compound, theory, remark, "Φm,eff [eV]"
crystalline Os gate electrode on amorphous ZrO2, ML-r²SCAN, a learned potential made the glass; this method failed a lab check, 4.56
BeMg on amorphous Al2O3, ML-r²SCAN, a learned potential made the glass; this method failed a lab check, 3.39
Nb3Ta gate electrode on amorphous HfSiO4, ML-r²SCAN, a learned potential made the glass; this method failed a lab check, 4.09
IrNi gate electrode on amorphous HfSiO4, ML-r²SCAN, a learned potential made the glass; this method failed a lab check, 4.83
crystalline Rh3Ti on amorphous ZrO2 with 7 O/nm² between them, ML-r²SCAN, a learned potential made the glass; this method failed a lab check, 5.10
Bi3Mn gate electrode on amorphous HfSiO4, ML-r²SCAN, a learned potential made the glass; this method failed a lab check, 4.43
Ni3Mo on amorphous HfSiO4, ML-r²SCAN, a learned potential made the glass; this method failed a lab check, 4.51
Ir3Cd gate electrode on amorphous HfSiO4, ML-r²SCAN, a learned potential made the glass; this method failed a lab check, 4.39
crystalline MgAlN2 gate electrode on amorphous ZrO2, ML-r²SCAN, a learned potential made the glass; this method failed a lab check, 3.80
Sn3Cr on amorphous SiO2, ML-r²SCAN, a learned potential made the glass; this method failed a lab check, 4.17
"AlCr gate electrode on amorphous Al2O3, with 4.5 interfacial O atoms per nm²", ML-r²SCAN, a learned potential made the glass; this method failed a lab check, 3.88
BaW on amorphous ZrO2, ML-r²SCAN, a learned potential made the glass; this method failed a lab check, 3.55
crystalline Nb3MoC4 gate electrode on amorphous SiO2, ML-r²SCAN, a learned potential made the glass; this method failed a lab check, 4.13
Pb3Sr gate electrode on amorphous ZrO2, ML-r²SCAN, a learned potential made the glass; this method failed a lab check, 3.63
Bi3Hf on amorphous HfSiO4 with 4.5 O/nm² between them, ML-r²SCAN, a learned potential made the glass; this method failed a lab check, 4.49
Os3Pt gate electrode on amorphous HfSiO4, ML-r²SCAN, a learned potential made the glass; this method failed a lab check, 4.96
"CoHf gate electrode on amorphous HfO2, with 4.5 interfacial O atoms per nm²", ML-r²SCAN, a learned potential made the glass; this method failed a lab check, 3.75
CdRe on amorphous Al2O3, ML-r²SCAN, a learned potential made the glass; this method failed a lab check, 3.90
"crystalline RhAlN2 gate electrode on amorphous Al2O3, with 4.5 interfacial O atoms per nm²", ML-r²SCAN, a learned potential made the glass; this method failed a lab check, 5.11
AlRh on amorphous Al2O3, ML-r²SCAN, a learned potential made the glass; this method failed a lab check, 4.24
AuCa gate electrode on amorphous SiO2, ML-r²SCAN, a learned potential made the glass; this method failed a lab check, 3.07
"Be3Tl gate electrode on amorphous Al2O3, with 7 interfacial O atoms per nm²", ML-r²SCAN, a learned potential made the glass; this method failed a lab check, 3.93
TiRe gate electrode on amorphous ZrO2, ML-r²SCAN, a learned potential made the glass; this method failed a lab check, 3.85
Zr3Mn gate electrode on amorphous SiO2, ML-r²SCAN, a learned potential made the glass; this method failed a lab check, 3.61